Values estimated by a neural network for materials that may not exist.

We ran ML-r2SCAN+rVV10 on Cu3Au(111) on a N-ended Ti3AlN(111) substrate (remark: this method failed a lab check) and found that its ideal work of separation is 2.83 J m⁻².
When Hf(0001) on a MoSi2(110) substrate is calculated with ML-r2SCAN+rVV10 (remark: this method failed a lab check), the ideal work of separation is 4.36 J m⁻².
When Cr(110) on a TaB(111) substrate is calculated with ML-r2SCAN+rVV10 (remark: this method failed a lab check), the ideal work of separation is 4.59 J m⁻².
When Sb(0001) on a Sr-ended SrHfO3(101) substrate is calculated with ML-r2SCAN+rVV10 (remark: this method failed a lab check), the ideal work of separation is 0.37 J m⁻².
When Tl(0001) on a TiC(110) substrate is calculated with ML-r2SCAN+rVV10 (remark: this method failed a lab check), the ideal work of separation is 1.89 J m⁻².
When Al(001) on Y2SiO5(001) (X2 oxyorthosilicate structure) is calculated with ML-r2SCAN+rVV10 (remark: this method failed a lab check), the ideal work of separation is 1.02 J m⁻².
We ran ML-r2SCAN+rVV10 on Os(0001) on a MgF2(100) substrate (remark: this method failed a lab check) and found that its ideal work of separation is 0.45 J m⁻².
When Ag(111) on a CaTiO3(100) substrate is calculated with ML-r2SCAN+rVV10 (remark: this method failed a lab check), the ideal work of separation is 0.71 J m⁻².